Values estimated by a neural network for known or invented materials:

Calculations on Cs12I2Br4O3 [I4/mmm] with ML-r2SCAN+rVV10 yield a distance to the next valence band of 0.001 eV.
Calculations on Ca7Zr6Sn7Ge7O40 [P-1] with ML-r²SCAN yield a distance to the next valence band of 0.317 eV.
With ML-r²SCAN, we obtain for YSeF [F-43m] a distance to the next valence band of 0.000 eV.
Calculations on Rb₂Li₂CaBe₂H₁₀ [C2/c, #15] with ML-r²SCAN yield a distance to the next valence band of 0.055 eV.
With ML-r2SCAN+rVV10, we obtain for C₂H₃N₃OS [P1̄, #2] a distance to the next valence band of 0.040 eV.
With ML-r²SCAN, we obtain for Cs₄KReO₆ [C2/m, #12] a distance to the next valence band of 0.004 eV.
With ML-r2SCAN+rVV10, we obtain for PdZrSe₂ [P3m1, #156] a distance to the next valence band of 0.017 eV.
Calculations on lanthana [P1, #1] with ML-r²SCAN yield a distance to the next valence band of 0.021 eV.
With ML-r²SCAN, we obtain for SrAl₂(SeO₃)₄ [P1̄, #2] a distance to the next valence band of 0.018 eV.
Calculations on RbLi(NH₂)₂ [Pm, #6] with ML-r²SCAN yield a distance to the next valence band of 0.045 eV.
With ML-r²SCAN, we obtain for erbium pyrogermanate (Er₂Ge₂O₇) a distance to the next valence band of 0.000 eV.
Calculations on YAgMo2O8 [P-1] with ML-r²SCAN yield a distance to the next valence band of 0.468 eV.
With ML-r2SCAN+rVV10, we obtain for LiTlCa₂O₄ [I4/mmm, #139] a distance to the next valence band of 0.041 eV.
With ML-r2SCAN+rVV10, we obtain for K2BaBe2F8 [R-3m] a distance to the next valence band of 0.001 eV.
Calculations on K₂MgF₄ [Pnma, #62] with ML-r²SCAN yield a distance to the next valence band of 0.000 eV.
With ML-r2SCAN+rVV10, we obtain for La₂WO₅(O₂) [Pmm2, #25] a distance to the next valence band of 0.115 eV.